Estimated by a model fitted to DFT

[surrogate r2SCAN+rVV10] cubic TiTc(100)/tetragonal NbP(101): work of separation (WoS) = 5.4 J m⁻²
[surrogate r2SCAN+rVV10] cubic ScPt(111)/hexagonal SrIn₂P₂(0001) (remark: this method failed a lab check: work of separation): work of separation (WoS) = 2.2 J m⁻²
[surrogate r2SCAN+rVV10] Cmcm CrB(010) on P4/nmm AgLaOS(001) (remark: this method failed a lab check: work of separation): work of separation (WoS) = 2.3 J m⁻²
[surrogate r2SCAN+rVV10] tetragonal TiAl(110)/cubic Fe(110): work of separation (WoS) = 4.29 J m⁻²
[surrogate r2SCAN+rVV10] cubic NaI(100)/orthorhombic Te₂SO₇(010): work of separation (WoS) = 0.17 J m⁻²
[surrogate r2SCAN+rVV10] orthorhombic Cr₃C(010)/hexagonal Ni₃N(0001): work of separation (WoS) = 5.66 J m⁻²
[surrogate r2SCAN+rVV10] hexagonal LiPd(101̄1)/cubic YbIn(110): work of separation (WoS) = 2.11 J m⁻²
[surrogate r2SCAN+rVV10] rhombohedral B₆P(101̄1)/rhombohedral Bi₂Se₃(0001): work of separation (WoS) = 1.04 J m⁻²
[surrogate r2SCAN+rVV10] P6/mmm BaAg5(11-21) on Fm-3m RbI(110) (remark: this method failed a lab check: work of separation): work of separation (WoS) = 0.39 J m⁻²
[surrogate r2SCAN+rVV10] rhombohedral Ga₂O₃(011̄2)/rhombohedral AgScO₂(0001): work of separation (WoS) = 1.1 J m⁻²
[surrogate r2SCAN+rVV10] orthorhombic SrCO₃(001)/monoclinic Sb₂AsS₂(201̄): work of separation (WoS) = 0.35 J m⁻²
[surrogate r2SCAN+rVV10] P42/mnm CrO2(110) on P-4m2 CdZnTe2(100) [zincblende (110)] (remark: this method failed a lab check: work of separation): work of separation (WoS) = 1 J m⁻²